Output of a DFT surrogate (not calculations).

Formula & Symmetry & System & Functional & Remark & Result \\
\hline
Na4NiPoO6 (0 1 -1) & P-1, No. 2 & - & ML-r2SCAN+U & - & surface energy 0.69 J/m² \\
P21/m HfS3(001) on F-43m SiGe(110) & - & - & ML-r2SCAN+rVV10 with HSE06 band edges & - & valence offset (film less substrate) -1.09 eV \\
diindium trisulfide & I4_1/amd, No. 141 & In_{i} defect, at the chemical potential limit most favorable to the defect & ML-r2SCAN with HSE06 band edges & further charges may be stable & formation energy with Fermi level in mid gap -1.70 eV \\
Tl3Ba2US6 & C2/m, No. 12 & - & ML-r2SCAN+rVV10 & - & shear modulus 16.4 GPa \\
crystalline MoTi electrode on amorphous Al2O3, with 4.5 interfacial O atoms per nm² & - & - & ML-DFT (r2SCAN) & a learned potential made the glass & unrelaxed work of separation 2.55 J/m² \\
Ir/c-BN(110) metal-semiconductor junction & - & - & ML-DFT (r2SCAN) & - & interface energy 4.37 J/m² \\
C6H18N8O6S2 & P-1, No. 2 & - & ML-hybrid DFT (HSE06) & without LO-TO splitting & highest zone-center phonon 3538 cm⁻¹ \\
Fe89B8Al3 glass & - & - & ML-DFT (r2SCAN) & a learned potential made the glass & density 7.38 g/cm³ \\
SrMg2Bi2 (10-12) & P-3m1, No. 164 & - & ML-r2SCAN+rVV10 & - & ionization energy 4.03 eV \\
PdTe2/monolayer WSSe (Se side down) junction & - & - & ML-r2SCAN+rVV10 & - & unrelaxed work of separation 0.29 J/m² \\
P4mm BaTiO3(110) on P-3m1 BaMg2Sb2(0001) & - & - & ML-r2SCAN+rVV10 with HSE06 band edges & - & valence offset (film less substrate) -3.35 eV \\
Ra2SnMoO6 & Fm-3m, No. 225 & - & ML-r2SCAN+U & - & electron effective mass 4.3 electron masses \\
cubic HfO2(110) with a hexagonal Al5C3N(0001) overlayer & - & - & ML-r2SCAN+rVV10 with HSE06 band edges & - & valence offset (film less substrate) 2.22 eV \\
trigonal MgI2(0001) with a trigonal TiS2(0001) overlayer & - & - & ML-r2SCAN+rVV10 with HSE06 band edges & - & valence offset (film less substrate) 0.60 eV \\
Li2RaPd3O8 & R-3m, No. 166 & - & ML-hybrid DFT (HSE06) & - & estimated band gap 2.51 eV \\
LiAgCa2F6 & R3, No. 146 & - & ML-r2SCAN+rVV10 & - & electron effective mass 0.68 electron masses \\